* gold platinum aluminum silicide (AuPtAlSi2) (I-4m2): ML-r²SCAN, quasi-harmonic to first order r²SCAN orientation-averaged coefficient of linear thermal expansion at room temperature 11 ×10⁻⁶ K⁻¹